Estimated by a model fitted to DFT

[estimated HSE06] cubic BAs in F-43m, Sr on B's site next to interstitial Cl: binding energy (positive if they attract) (Sr_B(-1) + Cl_i(-1) → Sr_B–Cl_i(-2)) = 0.19 eV
[surrogate HSE06] wurtzite AlN in P63mc, Ca on Al's site next to Cd on Al's site: fixed-charge binding energy (q = -1) = 0.26 eV
[ML-estimated HSE06] InGaZnO4 in P2/m, Ga-on-Zn substitution immediately neighbouring one Al atom in place of a host Ga atom, an ordered alloy: binding energy (Fermi level at mid-gap) = 0.02 eV
[surrogate HSE06] wurtzite GaN, F on N's site next to interstitial K: binding energy (positive if they attract) (Fermi level at the valence band's top) = -0.91 eV
[estimated HSE06] diamond-cubic Ge in Fd-3m, extra H atom between lattice sites as a nearest neighbour of substitutional O on the Ge site: binding energy (positive if they attract) (O_Ge(0) + H_i(+1) → O_Ge–H_i(+1)) = 2.05 eV
[ML-predicted HSE06] sinoite (Si2N2O), Ba on the Si site next to an extra, interstitial Cr atom: reaction energy gain for Ba_Si(-2) + Cr_i(+1) → Ba_Si–Cr_i(-1) = 2.39 eV
[estimated HSE06] zircon-type ZrSiO4, C_Si-C_Si pair: reaction energy gain for C_Si(0) + C_Si(0) → C_Si–C_Si(0) = 0.16 eV
[ML-estimated HSE06] cubic Sc2O3, Fe substituting for Sc paired with a N_i interstitial: energy gain upon Fe_Sc(0) + N_i(0) → Fe_Sc–N_i(0) = 0.9 eV
[surrogate HSE06] monoclinic ZrO2, W-on-Zr substitution next to substitutional Re on the Zr site: binding energy (positive if they attract) (Re_Zr(-2) + W_Zr(-1) → Re_Zr–W_Zr(-3)) = 0.16 eV
[estimated HSE06] α-Al2O3, interstitial Fe and the Hf_Al substitutional defect on neighbouring sites: binding energy with the Fermi level at mid-gap = -0.18 eV
[ML-predicted HSE06] fluorite CaF2, O atom occupying a F site paired with substitutional S on the F sublattice: binding energy at E_F = mid-gap = 1.12 eV
[ML-predicted HSE06] ZnTe in F-43m, C on the Zn site next to a Cl atom at an interstitial site: energy released by the reaction C_Zn(+2) + Cl_i(-1) → C_Zn–Cl_i(+1) = 1.25 eV
[ML-estimated HSE06] Hf0.5Zr0.5O2 in hafnia's polar orthorhombic form, with Hf and Zr in alternate (001) planes, Hf vacancy beside Sr on the Hf site: energy released by the reaction Sr_Hf(0) + v_Hf(0) → Sr_Hf–v_Hf(0) = 1.74 eV
[ML-predicted HSE06] β-Ga2O3, Al_Ga-Sc_Ga pair: Fermi-level-dependent binding energy at mid-gap = 0.02 eV
[estimated HSE06] HfSiO4 in I41/amd, I_O substitution beside an Al_Hf substitution: binding energy, neutral complex from neutral partners = 6.89 eV
[ML-HSE06] rutile GeO2 in P42/mnm, tantalum substituting for germanium beside carbon replacing an oxygen atom: defect-pair binding energy for C_O(-1) + Ta_Ge(+1) → C_O–Ta_Ge(0) = 0.46 eV